The following values are all machine-learning estimates of the named functional's results, rather than calculations or measurements. Some random noise has been added.

The entry for a defect pair of an interstitial Ta atom and a S-for-Te substitution in zincblende ZnTe records the surrogate HSE06 hybrid DFT binding energy (positive if they attract) (between neutral defects) as about 0.11 eV.
Within the surrogate HSE06 hybrid DFT approximation, the binding energy of the complex (neutral defects, energy cost of separating the pair) for Sc on Ge's site next to interstitial H in zinc-blende SiGe (F-43m, an ordered alloy) takes the value 1.7 eV.
Next is the Cl-Pt pair (Cl_i–Pt_i) in cubic MgO (Fm-3m), where surrogate HSE06 hybrid DFT puts the E_bind for neutral pair from neutral constituents (positive = bound) at about 4.98 eV.
The short answer is that the surrogate r2SCAN meta-GGA work of separation (relaxed, with the impurity staying on whichever surface gives the lower energy) for a layer of TiAl(101) on a substrate of YF₃(010) with 2.7e14 S atoms per square centimetre sandwiched between them (remark: not checked against measurements) is 0.0 J/m².
Entry for the In(101)-on-tetragonal zirconia-structured HfO₂(001) interface carrying 12.1 atoms/nm² of B (remark: not checked against measurements): surrogate r2SCAN meta-GGA relaxed separation work (lower of the values for leaving the impurity on the film or on the substrate) = 0.1 J/m².
In the surrogate HSE06 hybrid DFT description of Ge on Zr's site next to Ti on Zr's site in monoclinic ZrO2 (P21/c), the complex binding energy (neutral pair from neutral constituents, positive means attraction) is 0.6 eV.
